Output of a DFT surrogate for real and hypothetical materials

ML-HSE06 run on KAuThTe₃ (Cmcm, No. 63), tellurium vacancy defect (Vac_Te) (remark: further charges may be stable) finished: acceptor level (0/-) above Ev = 1.41 eV
ML-BEEF-vdW, on RPBE's structures run on fcc Pd, (111) surface plane finished: ΔE_ads of S* (DFT, BEEF-vdW) = -1.61 eV
ML-r2SCAN+rVV10 run on Cs₂AgI₅ (Fmmm, No. 69), Ag_Cs–Cs_Ag double antisite, charge: 0 finished: energy cost of swapping two nearby atoms = 1.25 eV
ML-HSE06 run on C₁₆H₁₃N₃S (P-1, No. 2) finished: predicted bandgap energy = 3.23 eV
ML-r2SCAN run on Be in Ti at 900 K finished: Gibbs energy of GB segregation = -0.38 eV
ML-r2SCAN+rVV10 with HSE06 band edges run on Rh(111) contact to monolayer ZrSe₂ (remark: this method failed a lab check) finished: φBn = 0.41 eV
ML-DD-RSH-CAM run on CaSiN2 (Pbca), N vacancy (remark: further charges may be stable) finished: acceptor level (0/-) above Ev = 4.18 eV
ML-r2SCAN with HSE06's shift run on amorphous Ga86Zn14 oxide (remark: a learned potential made the glass; this method failed a lab check) finished: predicted Tauc band gap = 3.16 eV
ML-r2SCAN run on Be₂H₂Se (I-42d, No. 122) finished: formation energy per atom = -0.39 eV per atom
ML-r2SCAN with HSE06's shift run on a-Te₈₃Se₁₀Ge₇ (remark: a learned potential made the glass; this method failed a lab check) finished: predicted Tauc band gap = 0.56 eV
ML-r2SCAN run on Pd₂As/diamond(111) finished: γ_int = 3.75 J/m²
ML-r2SCAN run on Fe₆₈Co₂₁Zr₁₁ metallic glass (remark: a learned potential made the glass; the modulus is about 15% above a fully relaxed glass's) finished: E-modulus = 139 GPa
ML-r2SCAN and HSE06 run on AgAsTeO6 (P312) finished: static εr = 8.4
ML-r2SCAN+rVV10 with HSE06 band edges run on Pd(111)/MgF₂(101) finished: φBn = 3.94 eV
ML-r2SCAN+rVV10 with HSE06 band edges run on SrSnO₃(001) with an Al(110) overlayer (remark: this method failed a lab check) finished: φBn = -0.07 eV
ML-r2SCAN+rVV10 run on Ag(001)/zinc blende-type SiC(110) (remark: this method failed a lab check) finished: work of separation (WoS) = 1.84 J/m²
ML-r2SCAN+rVV10 run on TaTlSe₄ (Pmn2₁, No. 31) finished: formation energy per atom = -0.59 eV per atom
ML-r2SCAN+rVV10 run on Pb₈H₂O₄Cl₄ (C2/m, No. 12) finished: hole effective mass mh* = 1.30 mₑ
ML-r2SCAN+rVV10 run on bilayer KTaCl6 (remark: this method failed a lab check) finished: interlayer separation energy = 0.225 J/m²
ML-r2SCAN run on Fe₆₉Co₂₁B₆Nb₄ metallic glass (remark: a learned potential made the glass; the modulus is about 15% above a fully relaxed glass's) finished: E-modulus = 154 GPa
ML-r2SCAN+rVV10 with HSE06 band edges run on Lu₇MgTl₇SnPo₁₄Se₃ (P-1, No. 2), thallium self-interstitial (Tlᵢ), in the growth limit that most favours this defect (remark: further charges may be stable) finished: midgap formation energy = 1.45 eV
ML-r2SCAN+rVV10 run on amorphous Bi13Sb8Te79 (remark: a learned potential made the glass) finished: volumetric mass density = 6.00 g cm⁻³
ML-HSE06 + SOC run on In₀.₁₂₅Al₀.₅Ga₀.₃₇₅As/InAs₀.₁₈₇₅P₀.₆₂₅Sb₀.₁₈₇₅, pseudomorphic on InP(001) (remark: this method failed a lab check) finished: Ec(second layer) - Ec(first layer) = -0.49 eV
ML-r2SCAN+rVV10 run on KBiP₂Se₆ (P2₁, No. 4), (101) surface plane finished: ionization potential = 5.53 eV
ML-r2SCAN run on AsAlS₂ (P2/c, No. 13), (11-1) surface plane finished: workfunction = 5.29 eV
ML-r2SCAN+rVV10 run on amorphous Si65Al35 oxynitride with 19% N (remark: a learned potential made the glass) finished: formation energy per atom = -2.61 eV per atom
ML-r2SCAN+D3 run on a-S₇₀As₁₂In₁₂Te₆ (remark: a learned potential made the glass) finished: formation energy per atom = -0.17 eV per atom
ML-r2SCAN run on Mo2Fe3B2 (Cmmm), (001) surface finished: workfunction = 4.26 eV
ML-r2SCAN+rVV10 with HSE06 band edges run on SrCuAs(11-20) with a NbC(100) overlayer, fit 3 (remark: this method failed a lab check) finished: φBn = 0.50 eV
ML-r2SCAN+rVV10 with HSE06 band edges run on Ge₃N₄(10-10) with an Y₃Ge₄(001) overlayer (remark: this method failed a lab check) finished: φBn = 1.61 eV
ML-HSE06 run on BiCu2O6 (P-4) finished: predicted bandgap energy = 0.39 eV
ML-r2SCAN run on Ba7Sr8TaO4(O2)14 (P1) finished: elastic shear modulus = 26.8 GPa